Neural-network predictions for real and hypothetical materials (not calculations)

Compound; Space group; Theory; low-frequency dielectric constant
CsDyC₂O₆; C2/c; ML-r2SCAN; 8
ScAl3F12; Pm; ML-r2SCAN; 5.6
Al₂Nb₃Mg₂Li₇O₁₆; P2₁; ML-r2SCAN and HSE06; 16
NiRb₂O₂; Immm; ML-r2SCAN and HSE06; 8
TlFe(SO4)2; C2/m; ML-r2SCAN+U, with HSE06's ε∞; 12
GaHgIO₆; Amm2; ML-r2SCAN+U and HSE06; 11
Fe₂Te₃O₁₂; R3̄; ML-r2SCAN+U and HSE06; 11
BeZn9Cd2S12; R-3; ML-r2SCAN; 9
Al₂K₃As₃; P2₁/m; ML-r2SCAN and r2SCAN+rVV10; 11
InAsO₄; C2/m; ML-r2SCAN and r2SCAN+rVV10; 9
BaGeTe₂; C2/c; ML-r2SCAN and r2SCAN+rVV10; 23
HoB₂O₅H; P3₁; ML-r2SCAN; 11
Ta3Tl3PbO7; P41212; ML-r2SCAN; 42
C₁₂H₁₆MgO₈; C2/c; ML-r2SCAN0; 3.9
Ho2Si2O7; P-1; ML-r2SCAN and HSE06; 12
WHfBaO₆; Pna2₁; ML-r2SCAN; 27
SnZr₂Pb₃O₉; Cm; ML-r2SCAN; 68
NiCsP₃O₉; R3; ML-r2SCAN+U and HSE06; 5.2
ordered GeS₀.₅Se₀.₅; Pm; ML-HSEsol; 19
Dy3NiGaS7; P63; ML-r2SCAN+rVV10; 15
SrTm₆O₂₀P₄; P1; ML-HSE06; 12
Pt₃Ru₂Ca₃O₁₀; P2₁; ML-r2SCAN and HSE06; 15
monoclinic WZnO₄; -; ML-HSE06; 17
Fe₂Zn₂LaBO₈; P1̄; ML-r2SCAN+rVV10 and HSE06; 14